Estimated by a model fitted to DFT

hexagonal Ho(101̄0) on top of trigonal BaMg₂As₂(101̄1) | ML-predicted r2SCAN+rVV10 (remark: this method failed a lab check: work of separation) | work of separation: 1.29 J/m²